{"formula": "K2CdNiF6", "sg": "Fm-3m, cubic", "xc": "ML-r2SCAN+U", "estimated electronic band gap [eV]": 4.23}
{"formula": "Hf6MnPt2", "sg": "Amm2, orthorhombic", "xc": "ML-r²SCAN", "plasma frequency [eV]": 2.40}
{"formula": "ZnZrO3", "sg": "R3c, rhombohedral", "case": "interstitial Zn", "xc": "an ML model of the study of a defect (r2SCAN, against HSE06's band edges)", "remark": "further charges may be stable", "E_form (mid-gap Fermi level, growth conditions favoring the defect) [eV]": 0.77}
{"formula": "Zn0.4375Mg0.5625S0.6875Te0.3125/ZnTe, coherently strained to (110)-oriented Hg0.0625Zn0.9375S", "xc": "ML-HSE06 + SOC", "remark": "this method failed a lab check", "conduction band lineup (ZnTe measured from Zn0.4375Mg0.5625S0.6875Te0.3125) [eV]": 0.21}
{"formula": "In2SiS5", "sg": "C2/m, monoclinic", "case": "(201) slab", "xc": "ML-r²SCAN", "surface formation energy [J/m^2]": 0.18}
{"formula": "monolayer PbI2 in contact with Cu(100)", "xc": "ML-r2SCAN+rVV10 with HSE06 band edges", "remark": "this method failed a lab check", "electron Schottky barrier [eV]": -0.16}
{"formula": "CdS1−xSex (x = 0.6875)/InxAl1−xAs (x = 0.5625), coherently strained to (001)-oriented GaSb", "xc": "ML-HSE06 + SOC", "remark": "this method failed a lab check", "conduction band lineup (In0.5625Al0.4375As measured from CdS0.3125Se0.6875) [eV]": 0.28}
{"formula": "Fe65Hf11B24 amorphous alloy (at.%)", "xc": "ML-r²SCAN", "remark": "a learned potential made the glass", "energy of formation from the elements [eV per atom]": -0.05}
{"formula": "KAgThSe3", "sg": "Cmcm, orthorhombic", "case": "at T = 300 K", "xc": "ML-r2SCAN+rVV10", "isotope-pure lattice thermal conductivity (LTC) [W m⁻¹ K⁻¹]": 1.39}
{"formula": "AgAl3P2Se2", "sg": "P-4m2, tetragonal", "xc": "ML-r2SCAN+rVV10, quasi-harmonic to first order", "average linear CTE at 300 K (r2SCAN) [×10⁻⁶ K⁻¹]": 4.5}
{"formula": "Mg3Zr7Sc2Zn3Ge9", "sg": "P4/mmm, tetragonal", "case": "(211) slab", "xc": "ML-r²SCAN", "surface formation energy [J/m^2]": 1.38}
{"formula": "FeGa2O4", "sg": "I4_1/amd, tetragonal", "xc": "ML-GW (G0W0@r2SCAN)", "estimated electronic band gap [eV]": 1.58}
{"formula": "SeRhV2", "sg": "Cmcm, orthorhombic", "xc": "ML-r²SCAN", "estimated electronic band gap [eV]": 0.00}
{"formula": "ErS/Ge(111) stack", "xc": "ML-r2SCAN with HSE06 band edges", "remark": "this method failed a lab check; 4f levels left out", "electron Schottky barrier [eV]": 0.61}
{"formula": "CsAgP2O6", "sg": "P21/c", "xc": "ML-r2SCANh", "electronic dielectric constant": 2.49}
{"formula": "Cu2NiN2F4", "sg": "P2/m, monoclinic", "xc": "ML-HSE", "estimated electronic band gap [eV]": 2.29}